compound & space group & theory & high-frequency dielectric constant ε$_{∞}$ \\
\hline
fergusonite NbO$_{4}$Pr & - & ML-DFT-r2SCAN & 4.45 \\
Hf$_{2}$O$_{6}$Ti & I4/m & ML-r2SCAN0 & 3.80 \\